Estimated by a model fitted to DFT

estimated r²SCAN+rVV10 gives WTe₂(001) deposited on HfC(100) a work of separation of 0.57 J/m².
estimated r²SCAN+rVV10 predicts that CaSO₄(100) deposited on SrAu₂O₄(100) has a work of separation of 0.8 J/m².
estimated r²SCAN+rVV10 gives Mo₃B₂(100) deposited on Ag₃Sn(001) a work of separation of 2.75 J/m².
estimated r²SCAN+rVV10 predicts that Im-3m Ta(110) on Pnnm RuAs2(010) (remark: this method failed a lab check: work of separation) has a work of separation of 3.92 J/m².